Task: estimate the ML-DFT-r2SCAN result for the IrSbS (100) surface in P2$_{1}$3, #198 (from the bulk band edges).
Answer: ionization potential 5.61 eV

Q: What does ML-DFT-r2SCAN give for the CdHg$_{2}$S$_{3}$ (010) surface in Cmc2$_{1}$, #36 (from the bulk band edges)?
A: The ionization potential is 5.92 eV.

Task: estimate the ML-DFT-r2SCAN result for the LiNbO3-type MgGeO$_{3}$ (11$\bar{2}$0) surface (from the bulk band edges).
Answer: ionization potential 8.48 eV

Q: What does ML-r2SCAN+U give for the Ga$_{3}$FeZn$_{2}$O$_{8}$ (01$\bar{1}$2) surface in R$\bar{3}$m, #166 (from the bulk band edges)?
A: The ionization potential is 6.61 eV.

Q: What does ML-DFT-HSE06 give for the (331) surface of Hf7SiO16 in F-43m (from the bulk band edges)?
A: The ionization potential is 7.68 eV.

Q: What does ML-DFT-HSE06 give for the (110) surface of Al2GeTe in P-4m2 (from the bulk band edges)?
A: The ionization potential is 5.12 eV.

Q: What does ML-DFT-HSE06 give for the SnBr$_{2}$ (301) surface in Pnma, #62 (from the bulk band edges)?
A: The ionization potential is 6.68 eV.

Q: What does ML-DFT-r2SCAN give for the MgErPO (100) surface in P4/nmm, #129 (from the bulk band edges) (remark: 4f levels left out)?
A: The ionization potential is 4.19 eV.